Calculated results with some random noise added

Crystal & Symmetry & Case & Functional & Remark & Result \\
\hline
4H-SiC & P63mc & nearest-neighbor pair of a C vacancy and Si in place of one C atom & approximate HSE06 & Si_C–v_C(-2) can rearrange into a lower defect; Si_C–v_C can rearrange into a lower defect & binding energy with the Fermi level at the conduction band's bottom 0.81 eV \\
silicon & - & one C atom in place of a host Si atom adjacent to one Cu atom in an interstitial position & approximate HSE06 & the host may rearrange around C_Si–Cu_i(-1) & binding energy evaluated at the conduction band's bottom 0.4 eV \\
θ-Al2O3 & - & V_O vacancy beside a F atom occupying an O site & approximate HSE06 & - & CBM-referenced depth of ε(+3/+1) 3.84 eV \\
monoclinic HfO2 & - & Si_Hf-V_O pair & approximate HSE06 & - & 0/-1 ionization level above the VBM 4.68 eV \\